ML estimates for real and hypothetical materials (not simulated directly):

AuTiSc2O [P4/mmm], (110) surface plane; ML-r2SCAN; surface energy per unit area: 1.7 J/m2
Mg2GeS4 [I-42m], (102) surface plane; ML-r2SCAN; surface energy per unit area: 0.5 J/m2